- Ba6Mg3InAu2 (Pc): ML-r2SCAN modulus of rigidity 9 GPa
- a-As$_{31}$Mg$_{10}$S$_{24}$Te$_{35}$: ML-r²SCAN+rVV10 (remark: a learned potential made the glass) density (d) 4.5 g/cc
- SiGe$_3$ covered by a-Ta$_{0.9}$B$_{0.1}$O$_{2.4}$: ML-r²SCAN with hybrid band edges (remark: a learned potential made the glass; this method failed a lab check) electron barrier from the semiconductor into the insulator 1.2 eV
- dicalcium ruthenate (Ca$_2$RuO$_4$) (P2$_1$/c, No. 14): ML-HSE06, on the structure from r²SCAN+U high-frequency dielectric constant 4.8
- amorphous La$_2$O$_3$/P$_2$O$_5$-doped SiO$_2$ (12.7 mol% La$_2$O$_3$ and 2.9 mol% P$_2$O$_5$): ML-r²SCAN+rVV10 (remark: a learned potential made the glass) density (d) 3.3 g/cc
- MgS0.875Te0.125/In0.8125Ga0.1875As0.6875P0.3125 on In0.375Ga0.625As(001): ML-HSE06 + SOC (remark: this method failed a lab check) electron barrier from the first layer into the second layer -1.1 eV
- CrFe/a-Al$_2$O$_3$ stack, with 2 O/nm² at the interface: ML-r2SCAN (remark: a learned potential made the glass) unrelaxed work of adhesion 2.2 J/m²
- ordered Sr$_{0.4}$Ca$_{0.6}$ (P4/mmm, No. 123): ML-r²SCAN+rVV10 incompressibility 15 GPa
- a-Ta$_{0.78}$Al$_{0.16}$Nb$_{0.06}$O$_{2.34}$: ML-r²SCAN with HSE06's shift (remark: a learned potential made the glass; this method failed a lab check) estimated E$_g$ (Tauc) 4.6 eV
- Ga$_4$O$_9$Sc$_2$ (Pmma, No. 51): ML-HSE06 enthalpy of formation -2.5 eV/atom
- CoAl(110) on Pd2Si(11−21) (Fe2P structure): ML-r²SCAN+rVV10 (remark: this method failed a lab check) work of separation (WoS) 3.3 J/m²
- LiMnO$_6$Te (P1, No. 1): ML-r²SCAN+U estimated VBM–CBM gap 0.5 eV